Machine-learning estimates, not calculations

According to ML-r2SCAN+rVV10, the Sn(100)/Ru-terminated RuSi(111) interface (remark: this method has passed no lab check, and failed one on pairs that react) has a work of separation W_sep of 2.6 J/m^2.
At the ML-r2SCAN+rVV10 level, a film of VIr3(110) (Pm-3m) on Pd3S(110) (Cmcm) shows a work of separation W_sep of 4.3 J/m^2.
According to ML-r2SCAN+rVV10, I-42m Cu2HgGeS4(001) on I-42m Cu2CdSnS4(001) has a work of separation W_sep of 0.5 J/m^2.
According to ML-r2SCAN+rVV10, the Ti(0001)/WSi2(101) interface (remark: this method has passed no lab check, and failed one on pairs that react) has a work of separation W_sep of 4.5 J/m^2.
At the ML-r2SCAN+rVV10 level, P6/mmm TaB2(10-11) on Pm-3m Ni3Si(110) shows a work of separation W_sep of 4.2 J/m^2.
At the ML-r2SCAN+rVV10 level, Pnma IrSi(101) on Fm-3m NaI(100) (remark: this method failed a lab check: work of separation) shows a work of separation W_sep of 0.4 J/m^2.
According to ML-r2SCAN+rVV10, a film of LiTl(110) (Pm-3m) on Pd20Te7(11-20) (R-3) has a work of separation W_sep of 1.9 J/m^2.
At the ML-r2SCAN+rVV10 level, a film of Y5Si3(10-10) (P6_3/mcm) on TmAu(110) (Pm-3m) shows a work of separation W_sep of 2.4 J/m^2.
According to ML-r2SCAN+rVV10, a film of ThRh3(100) (Pm-3m) on Th(111) (Fm-3m) has a work of separation W_sep of 5 J/m^2.
At the ML-r2SCAN+rVV10 level, a film of VH2(110) (Fm-3m) on DyH2(110) (Fm-3m) shows a work of separation W_sep of 1.9 J/m^2.
According to ML-r2SCAN+rVV10, a film of GeTe(100) (Fm-3m) on AlF3(11-20) (R-3c) has a work of separation W_sep of 0.3 J/m^2.
At the ML-r2SCAN+rVV10 level, Li(110) on HfO2(001) (baddeleyite structure) (remark: this method failed a lab check: a work of adhesion's change between two substrates) shows a work of separation W_sep of 1.5 J/m^2.
At the ML-r2SCAN+rVV10 level, a film of WN(10-10) (P-6m2) on YCu5(11-21) (P6/mmm) shows a work of separation W_sep of 2.5 J/m^2.
At the ML-r2SCAN+rVV10 level, a film of FePt(001) (P4/mmm) on BeAl2O4(100) (Pnma) (remark: this method failed a lab check: work of separation) shows a work of separation W_sep of 2.2 J/m^2.
At the ML-r2SCAN+rVV10 level, a film of Na2HgO2(110) (I4/mmm) on GeTe(110) (Fm-3m) shows a work of separation W_sep of 0.5 J/m^2.
At the ML-r2SCAN+rVV10 level, I4/mmm TiAl3(001) on Cmcm YGe(001) shows a work of separation W_sep of 2.2 J/m^2.
According to ML-r2SCAN+rVV10, a film of Ru(0001) (P6_3/mmc) on SrMg2Bi2(10-11) (P-3m1) (remark: this method failed a lab check: work of separation) has a work of separation W_sep of 1.8 J/m^2.
At the ML-r2SCAN+rVV10 level, P4/nmm WO3(001) on Fm-3m LiBr(100) shows a work of separation W_sep of 0.3 J/m^2.
According to ML-r2SCAN+rVV10, the Ca(111)/NiGe(111) interface (remark: this method has passed no lab check, and failed one on pairs that react) has a work of separation W_sep of 2.3 J/m^2.
At the ML-r2SCAN+rVV10 level, a film of Ca(100) (Fm-3m) on SrAl4O7(110) (C2/c) (remark: this method failed a lab check: work of separation) shows a work of separation W_sep of 1.7 J/m^2.
According to ML-r2SCAN+rVV10, P-3m1 CaMg2Sb2(0001) on P63/mmc BaAgSb(11-20) has a work of separation W_sep of 0.9 J/m^2.
According to ML-r2SCAN+rVV10, a film of YSi2(11-20) (P6/mmm) on Pt2Si3(0001) (P6_3/mmc) has a work of separation W_sep of 2.5 J/m^2.
According to ML-r2SCAN+rVV10, a film of Nb4O5(100) (P4_2/nmc) on ZrGeTe4(010) (Cmc2_1) (remark: this method failed a lab check: work of separation) has a work of separation W_sep of 1.6 J/m^2.
At the ML-r2SCAN+rVV10 level, a film of LaSn3(111) (Pm-3m) on Pt3Te4(0001) (R-3m) shows a work of separation W_sep of 1 J/m^2.